Surrogate-model predictions

{"compound": "film of bcc Nb(111) on cubic AlP(111)B", "method": "ML-predicted r²SCAN+rVV10", "remark": "this method failed a lab check: work of separation", "work of separation [J/m²]": 3.4}
{"compound": "Pbcn W2C(101) on P6/mmm ScB2(10-11)", "method": "ML-predicted r²SCAN+rVV10", "work of separation [J/m²]": 4.21}
{"compound": "film of monoclinic NbSb2(10-1) on hexagonal Hf(10-11)", "method": "ML-predicted r²SCAN+rVV10", "work of separation [J/m²]": 2.58}
{"compound": "film of C15 ZrW2(111) on chalcopyrite AgInTe2(001)", "method": "ML-predicted r²SCAN+rVV10", "remark": "this method failed a lab check: work of separation", "work of separation [J/m²]": 3.33}
{"compound": "film of β-W(111) on monoclinic V2O5(001)", "method": "ML-predicted r²SCAN+rVV10", "remark": "this method failed a lab check: work of separation", "work of separation [J/m²]": 3.3}
{"compound": "film of cubic Nb3Al2C(100) on tetragonal ZrS(001)", "method": "ML-predicted r²SCAN+rVV10", "work of separation [J/m²]": 2.24}
{"compound": "film of D022 NbGa3(101) on cubic ZrRu(100)", "method": "ML-predicted r²SCAN+rVV10", "work of separation [J/m²]": 4.11}
{"compound": "Fm-3m YH2(110) on F-43m AlSb(110)", "method": "ML-predicted r²SCAN+rVV10", "remark": "this method failed a lab check: work of separation", "work of separation [J/m²]": 1.21}
{"compound": "film of orthorhombic GdAlO3(110) on rhombohedral InSe(0001)", "method": "ML-predicted r²SCAN+rVV10", "work of separation [J/m²]": 0.32}
{"compound": "film of tetragonal TaO2(100) on L12 ScRh3(111)", "method": "ML-predicted r²SCAN+rVV10", "work of separation [J/m²]": 2.77}
{"compound": "Fm-3m NdTe(100) on P63/mmc TaS2(0001)", "method": "ML-predicted r²SCAN+rVV10", "work of separation [J/m²]": 1.37}
{"compound": "film of cubic TiRu(100) on cubic MgSe(100)", "method": "ML-predicted r²SCAN+rVV10", "remark": "this method failed a lab check: work of separation", "work of separation [J/m²]": 1.84}